## tetragonal SrTiN$_2$ (001)/monoclinic ZrO$_2$ (11$\bar{1}$) heterojunction
ML-r2SCAN+rVV10 with HSE06 band edges results
VBM of SrTiN$_2$ relative to ZrO$_2$: 3.0 eV

## P2/c ZnWO4(010) on P63mc CdS(11-20)
ML-r2SCAN+rVV10 with HSE06 band edges results
VBM of ZnWO$_4$ relative to CdS: -1.5 eV

## cubic NaCl (110)/rhombohedral Ca$_2$AsI (10$\bar{1}$4) heterojunction, coincidence cell 2
ML-r2SCAN+rVV10 with HSE06 band edges results
VBM of NaCl relative to Ca$_2$AsI: -4.2 eV

## trigonal CaCd$_2$Sb$_2$ (0001)/rhombohedral CaCO$_3$ (0001) heterojunction
ML-r2SCAN+rVV10 with HSE06 band edges results
VBM of CaCd$_2$Sb$_2$ relative to CaCO$_3$: 3.8 eV

## monoclinic LuNbO$_4$ (010)/antifluorite K$_2$Te (110) heterojunction, coincidence cell 2
ML-r2SCAN+rVV10 with HSE06 band edges results
VBM of LuNbO$_4$ relative to K$_2$Te: -2.9 eV

## cubic AlAs (110)/fluorite CaF$_2$ (111) heterojunction
ML-r2SCAN+rVV10 with HSE06 band edges results
VBM of AlAs relative to CaF$_2$: 5.8 eV

## orthorhombic BaGeO$_3$ (001)/tetragonal BaSrTi$_2$O$_6$ (110) [perovskite (100)] heterojunction
ML-r2SCAN+rVV10 with HSE06 band edges results
VBM of BaGeO$_3$ relative to BaSrTi$_2$O$_6$: -0.9 eV

## cubic RbF (100)/orthorhombic LaGaO$_3$ (100) heterojunction
ML-r2SCAN+rVV10 with HSE06 band edges results
VBM of RbF relative to LaGaO$_3$: -2.2 eV

## cubic MnO (100)/CoFeO$_2$ (01$\bar{1}$2) (R$\bar{3}$m) heterojunction
ML-r2SCAN+rVV10 with HSE06 band edges results
VBM of MnO relative to CoFeO$_2$: -0.9 eV

## cubic Y$_2$O$_3$ (110)/orthorhombic NiFe$_2$O$_4$ (010) [spinel (110)] heterojunction, coincidence cell 2
ML-r2SCAN+rVV10 with HSE06 band edges results
VBM of Y$_2$O$_3$ relative to NiFe$_2$O$_4$: -1.1 eV

## hexagonal MoSe$_2$ (0001)/chalcopyrite AgAlTe$_2$ (101) heterojunction, coincidence cell 2
ML-r2SCAN+rVV10 with HSE06 band edges results
VBM of MoSe$_2$ relative to AgAlTe$_2$: -0.1 eV

## tetragonal XeIF$_7$ (001)/orthorhombic BaTiO$_3$ (100) heterojunction
ML-r2SCAN+rVV10 with HSE06 band edges results
VBM of XeIF$_7$ relative to BaTiO$_3$: -2.7 eV

## orthorhombic RuAs$_2$ (010)/orthorhombic ScAlN$_2$ (010) [wurtzite (10-10)] heterojunction
ML-r2SCAN+rVV10 with HSE06 band edges results
VBM of RuAs$_2$ relative to ScAlN$_2$: 1.3 eV

## cubic CdTe (100)/rhombohedral RbLaSe$_2$ (0001) heterojunction
ML-r2SCAN+rVV10 with HSE06 band edges results
VBM of CdTe relative to RbLaSe$_2$: -0.2 eV

## rhombohedral MgB$_9$N (0001)/rock-salt LiF (100) heterojunction
ML-r2SCAN+rVV10 with HSE06 band edges results
VBM of MgB$_9$N relative to LiF: 5.0 eV

## monoclinic ScAl$_3$N$_4$ (010) [wurtzite (11-20)]/cubic Ge (100) heterojunction
ML-r2SCAN+rVV10 with HSE06 band edges results
VBM of ScAl$_3$N$_4$ relative to Ge: -2.9 eV

## Fm-3m K2O(111) on R-3m B(10-11)
ML-r2SCAN+rVV10 with HSE06 band edges results
VBM of K$_2$O relative to B: -0.4 eV

## Pm-3m PbTiO3(100) on R-3m SmSI(0001)
ML-r2SCAN+rVV10 with HSE06 band edges results
remark: 4f levels left out
VBM of PbTiO$_3$ relative to SmSI: 0.9 eV

## cubic CuBr (110)/trigonal TiS$_2$ (0001) heterojunction
ML-r2SCAN+rVV10 with HSE06 band edges results
VBM of CuBr relative to TiS$_2$: -0.3 eV

## tetragonal Cu$_2$HgGeS$_4$ (001)/cubic BaSnO$_3$ (110) heterojunction
ML-r2SCAN+rVV10 with HSE06 band edges results
VBM of Cu$_2$HgGeS$_4$ relative to BaSnO$_3$: 2.3 eV

## P-4m2 AlInAs2(001) [zincblende (100)] on P21/c As2Se3(010)
ML-r2SCAN+rVV10 with HSE06 band edges results
VBM of AlInAs$_2$ relative to As$_2$Se$_3$: 0.9 eV

## cubic Li$_2$Te (110)/tetragonal ZnSnAs$_2$ (110) heterojunction
ML-r2SCAN+rVV10 with HSE06 band edges results
VBM of Li$_2$Te relative to ZnSnAs$_2$: -0.9 eV

## rhombohedral Bi$_2$Te$_2$Se (0001)/hexagonal CaP (10$\bar{1}$0) heterojunction
ML-r2SCAN+rVV10 with HSE06 band edges results
VBM of Bi$_2$Te$_2$Se relative to CaP: -0.8 eV

## F-43m CdS(110) on P63/mmc InGaO3(0001)
ML-r2SCAN+rVV10 with HSE06 band edges results
VBM of CdS relative to InGaO$_3$: 1.5 eV